Estimates for ideal, clean interfaces

| formula | method | remark | result |
|---|---|---|---|
| BaMoO3(110) [Pm-3m] deposited on Bi2O2Se(103) [I4/mmm] | surrogate r2SCAN+rVV10 | this method failed a lab check: work of separation | work per unit area to separate the interface into two free surfaces 1.44 J m⁻² |
| LaMg(110) [Pm-3m] deposited on Ag(100) [Fm-3m] | surrogate r2SCAN+rVV10 | - | work per unit area to separate the interface into two free surfaces 2.07 J m⁻² |
| ScPt3(111) [Pm-3m] deposited on GeO2(10-10) [P3121] | surrogate r2SCAN+rVV10 | this method failed a lab check: work of separation | work per unit area to separate the interface into two free surfaces 3.06 J m⁻² |
| HfTe3(001) [P21/m] deposited on PbI2(0001) [P63mc] [4H polytype] | surrogate r2SCAN+rVV10 | this method failed a lab check: work of separation | work per unit area to separate the interface into two free surfaces 0.23 J m⁻² |
| LaRu2(110) [Fd-3m] deposited on GdGaO3(100) [Pnma] | surrogate r2SCAN+rVV10 | this method failed a lab check: work of separation | work per unit area to separate the interface into two free surfaces 2.32 J m⁻² |
| SrCl2(111) [Fm-3m] deposited on GeTe(11-20) [R3m] | surrogate r2SCAN+rVV10 | - | work per unit area to separate the interface into two free surfaces 0.27 J m⁻² |
| Na(110) [Im-3m] deposited on Ti2AlN(10-10) [P63/mmc] | surrogate r2SCAN+rVV10 | - | work per unit area to separate the interface into two free surfaces 0.78 J m⁻² |
| interface between Bi(0001) and fluorite-type ThO2(110) | surrogate r2SCAN+rVV10 | this method failed a lab check: a work of adhesion's change between two substrates | reversible work per unit area to separate the interface into two free surfaces 0.52 J m⁻² |
| Cr3C(010) [Pnma] deposited on PdCoO2(01-12) [R-3m] | surrogate r2SCAN+rVV10 | - | work per unit area to separate the interface into two free surfaces 4.27 J m⁻² |
| NiAl(110) [Pm-3m] deposited on K2SiF6(110) [Fm-3m] | surrogate r2SCAN+rVV10 | this method failed a lab check: work of separation | work per unit area to separate the interface into two free surfaces 0.35 J m⁻² |
| W2B(001) [I4/mcm] deposited on CaMg2Sb2(0001) [P-3m1] | surrogate r2SCAN+rVV10 | this method failed a lab check: work of separation | work per unit area to separate the interface into two free surfaces 2.08 J m⁻² |
| CaZrO3(001) [Pnma] deposited on HgF2(110) [Fm-3m] | surrogate r2SCAN+rVV10 | - | work per unit area to separate the interface into two free surfaces 2.12 J m⁻² |
| HfH2(112) [I4/mmm] deposited on TaC(100) [Fm-3m] | surrogate r2SCAN+rVV10 | - | work per unit area to separate the interface into two free surfaces 2.81 J m⁻² |
| Mo3B2(100) [P4/mbm] deposited on NdZn(110) [Pm-3m] | surrogate r2SCAN+rVV10 | - | work per unit area to separate the interface into two free surfaces 3.49 J m⁻² |
| Pm-3m ScRh3(111) on Fm-3m Pt(111) | surrogate r2SCAN+rVV10 | - | work per unit area to separate the interface into two free surfaces 4.88 J m⁻² |
| YGa2(10-11) [P6/mmm] deposited on Nb6C5(021) [C2/m] | surrogate r2SCAN+rVV10 | - | work per unit area to separate the interface into two free surfaces 2.47 J m⁻² |
| P-3m1 Ta2C(0001) on Fm-3m Ag(111) | surrogate r2SCAN+rVV10 | - | work per unit area to separate the interface into two free surfaces 3.34 J m⁻² |
| Pm-3m ZrRu(111) on Pnma CoB(001) | surrogate r2SCAN+rVV10 | - | work per unit area to separate the interface into two free surfaces 4.47 J m⁻² |
| P63/mmc Ti(0001) on P4/nmm LaSF(001) | surrogate r2SCAN+rVV10 | this method failed a lab check: work of separation | work per unit area to separate the interface into two free surfaces 2.2 J m⁻² |
| DyH2(111) [Fm-3m] deposited on Ba2PbO4(001) [I4/mmm] | surrogate r2SCAN+rVV10 | this method failed a lab check: work of separation | work per unit area to separate the interface into two free surfaces 1.83 J m⁻² |
| Pa(101) [I4/mmm] deposited on 6H SiC(0001)B | surrogate r2SCAN+rVV10 | this method failed a lab check: work of separation | work per unit area to separate the interface into two free surfaces 4.86 J m⁻² |
| Im-3m V(100) on Im-3m Na(110) | surrogate r2SCAN+rVV10 | - | work per unit area to separate the interface into two free surfaces 1.01 J m⁻² |
| Ti2AlN(0001) [P63/mmc] deposited on ScPd3(111) [Pm-3m] | surrogate r2SCAN+rVV10 | - | work per unit area to separate the interface into two free surfaces 4.21 J m⁻² |
| Pm-3n Nb3Sn(110) on P-62m TaN(10-10) | surrogate r2SCAN+rVV10 | - | work per unit area to separate the interface into two free surfaces 4.53 J m⁻² |